We used a machine-learned model to estimate what the named method would give for every value below; these are not calculations or measurements. Some random noise has been added.

For an extra Ag atom between lattice sites paired with Re substituting for Si at nearest-neighbour distance in SiGe, we find the ML-predicted HSE06 defect-pair binding energy (all species neutral, positive for attraction) to be about 1.5 eV.
The pairwise binding energy that ML-predicted HSE06 assigns to an extra Ni atom between lattice sites immediately neighbouring Cr at an interstitial site in germanium (remark: all defects neutral) is about 0.74 eV.
The ML-predicted HSE06 prediction for the neutral-pair binding energy (positive when the pair is more stable than its separate neutral parts) of a pair of adjacent defects in SiGe (F-43m) comprising the Pd_i defect and Sc at a site normally held by Ge is 2.44 eV.
The binding energy (cost of moving the two defects far apart, all species neutral) for the nearest-neighbour pair of an extra Ru atom between lattice sites and W substituting for Ge in SiGe, ordered as zinc blende (the real alloy is random), according to ML-predicted HSE06, is 1.84 eV.
Going by ML-predicted HSE06, the sequential binding energy (energy with which the preformed neutral cluster holds one further neutral interstitial) for the complex formed when a single Nb interstitial joins a vacancy with one S on neighbouring lattice sites in Ge should be 2.74 eV.
